Calculated results with some random noise added

Q: What does approximate HSE06 give for Zr substituting for Al and F at a site normally held by O on neighbouring sites in α-Al2O3?
A: The energy gain upon F_O(+1) + Zr_Al(0) → F_O–Zr_Al(+1) is 0.05 eV.

Task: estimate the approximate HSE06 result for the C_O-In_Hf complex in m-HfO2 (remark: the host may rearrange around C_O–In_Hf(+2)).
Answer: binding energy (attraction positive) for C_O(+3) + In_Hf(-1) → C_O–In_Hf(+2) 1.09 eV

Q: What does approximate HSE06 give for Be on Si's site next to Ti on Si's site in 4H-SiC?
A: The binding energy (positive if they attract) (Fermi level at mid-gap) is 0.34 eV.

Task: estimate the approximate HSE06 result for a nearest-neighbor pair of tungsten in place of one indium atom and tin replacing an indium atom in cubic In2O3.
Answer: energy gain upon Sn_In(+1) + W_In(+3) + e⁻ → Sn_In–W_In(+3) -0.53 eV

Task: estimate the approximate HSE06 result for the 1NN complex of the N interstitial with Al on the Ga sublattice in wurtzite GaN (P63mc).
Answer: defect-pair binding energy for Al_Ga(0) + N_i(+3) → Al_Ga–N_i(+3) 0.45 eV

Q: What does approximate HSE06 give for the O monovacancy and the Hf_Zr substitutional defect on neighbouring sites in monoclinic ZrO2?
A: The reaction energy gain for Hf_Zr(0) + v_O(0) → Hf_Zr–v_O(0) is 0.05 eV.

Q: What does approximate HSE06 give for Na on the Zn site next to Na on the Zn site in wurtzite ZnO (remark: a level of Na_Zn may be missing)?
A: The equilibrium binding energy at mid-gap is -0.42 eV.

Q: What does approximate HSE06 give for a nearest-neighbor pair of an Y_Al substitution and Y on the Al site in wurtzite AlN (P63mc)?
A: The binding energy evaluated at the conduction band's bottom is 0.09 eV.